Approximate values from a learned model for possibly hypothetical materials (not calculations).

- amorphous 57.6ZrO₂–24.7SnO₂–8.8In₂O₃–8.8Ga₂O₃ (mol%): ML-r²SCAN (remark: a learned potential made the glass) dielectric constant κ (static) 18.2
- Cu1 H1 O5 S1 Tl1 (P2₁/m): ML-r²SCAN (remark: without LO-TO splitting) highest optical phonon frequency at Γ 3682 1/cm